Estimates, from a fitted model

For each compound: ML-estimated elastic constant c11 [GPa]; ML-estimated melting point [kelvin]; ML-estimated thermal conductivity [W/(m K)]
CaF3Tl: 94 1107 1.38
Ti0.55V0.45: 149 1565 13.5
Cs2MnCl6 [Fm-3m, No. 225]: 15.9 719 0.74
Fe0.7Zn0.3: 187 1379 26.5
Al0.15Ga0.85Fe2.98: 171 1507 18.3
NiPdF6: 72 918 3.88
NbSb [I41md, No. 109]: 229 1965 9.4
Al2.48Mn0.52: 199 1208 10.3
MgBi: 61 745 16.2
CuMoO2: 235 1677 7.0
Zr(TeO4)2: 265 1508 5.6
KRh13: 351 1958 63
Hf0.7Ge0.3: 253 2483 18.0
HfO: 399 2887 12.6
K0.05Ni0.95F2: 142 1503 7.6
F2: 6.3 78.0 2.33